Machine-learning estimates, not calculations

Q: What does ML-r2SCAN+rVV10 give for TiGa3(112) [I4/mmm]/Pd(110) [Fm-3m]?
A: The W_sep is 4 J/m².

Task: estimate the ML-r2SCAN+rVV10 result for NdZn(100) [Pm-3m]/TbHg(110) [Pm-3m].
Answer: W_sep 2.5 J/m²

Q: What does ML-r2SCAN+rVV10 give for Rb3AuO(110) [Pm-3m]/CuInS2(110) [I-42d]?
A: The W_sep is 0.9 J/m².

Task: estimate the ML-r2SCAN+rVV10 result for TmMg(100) [Pm-3m]/AuZn(111) [Pm-3m].
Answer: W_sep 3.4 J/m²

Q: What does ML-r2SCAN+rVV10 give for P6/mmm HfB2(0001) on F-43m AgI(100) (remark: this method failed a lab check: work of separation)?
A: The W_sep is 2.2 J/m².

Task: estimate the ML-r2SCAN+rVV10 result for Te2O5(100) [P2_1]/Zr2N2S(0001) [P6_3/mmc].
Answer: W_sep 1.3 J/m²

Q: What does ML-r2SCAN+rVV10 give for Hf3Ge(100) [P4_2/n]/Ca(100) [Fm-3m]?
A: The W_sep is 1.9 J/m².

Q: What does ML-r2SCAN+rVV10 give for LaGa2(0001) [P6/mmm]/Cd(0001) [P6_3/mmc]?
A: The W_sep is 1.6 J/m².